Estimated by a model fitted to DFT

R-3m PtCoO2(01-12) on P-6m2 MoP(0001) was studied in ML-r²SCAN+rVV10, where its work of separation (WoS) equals 3.8 J m-2. tin selenide (100) (Pnma) covered by Te3SeO8(001) (P-1) was studied in ML-r²SCAN+rVV10, where its work of separation (WoS) equals 0.3 J m-2. Ca3PN(100) (Pm-3m) covered by ZrRu(110) (Pm-3m) was studied in ML-r²SCAN+rVV10 (remark: this method failed a lab check: work of separation), where its work of separation (WoS) equals 2.1 J m-2. AlGaN2(010) (Pmc21) [wurtzite (10-10)] covered by dimolybdenum carbide (010) (Pbcn) was studied in ML-r²SCAN+rVV10 (remark: this method failed a lab check: work of separation), where its work of separation (WoS) equals 3.2 J m-2. Within ML-r²SCAN+rVV10, TiIr3(110) (Pm-3m) covered by trinickel silicide (110) (Pm-3m) is found to have a work of separation (WoS) of 5.5 J m-2. Within ML-r²SCAN+rVV10, iron platinum (100) (P4/mmm) covered by tungsten monoboride (001) (I41/amd) is found to have a work of separation (WoS) of 4.9 J m-2. Within ML-r²SCAN+rVV10, BaCu2O2(112) (I41/amd) covered by zirconium nitride (100) (Fm-3m) (remark: this method failed a lab check: work of separation) is found to have a work of separation (WoS) of 1.8 J m-2. P63/m Nb3Se4(10-10) on Fd-3m LaNi2(110) was studied in ML-r²SCAN+rVV10, where its work of separation (WoS) equals 2.1 J m-2. Within ML-r²SCAN+rVV10, Pnma GdScO3(100) on Fm-3m MgS(100) is found to have a work of separation (WoS) of 0.8 J m-2. Within ML-r²SCAN+rVV10, LaMg3(111) (Fm-3m) covered by gadolinium antimonide (100) (Fm-3m) is found to have a work of separation (WoS) of 1.9 J m-2. antimony(0001) on MgB-ended magnesium diboride (10−14) (aluminium diboride structure) was studied in ML-r²SCAN+rVV10 (remark: this method has passed no lab check, and failed one on pairs that react), where its interfacial cleavage energy equals 0.9 J m-2. Within ML-r²SCAN+rVV10, zirconia(001) (P42/nmc) covered by MgAg(100) (Pm-3m) (remark: this method failed a lab check: work of separation) is found to have a work of separation (WoS) of 1.3 J m-2. P-4m2 CdZnTe2(100) [zincblende (110)] on Fdd2 Ag2O3(010) was studied in ML-r²SCAN+rVV10, where its work of separation (WoS) equals 2 J m-2. Within ML-r²SCAN+rVV10, strontium titanate (100) (Pm-3m) covered by sodium lutetium sulfide (10-14) (R-3m) is found to have a work of separation (WoS) of 1.6 J m-2. Fm-3m Co2MnGa(110) on P63/mmc PdTe(10-11) was studied in ML-r²SCAN+rVV10, where its work of separation (WoS) equals 2.3 J m-2. platinum(111) on barium fluoride (111) (fluorite structure) was studied in ML-r²SCAN+rVV10 (remark: this method failed a lab check: a work of adhesion's change between two substrates), where its interfacial cleavage energy equals 0.6 J m-2.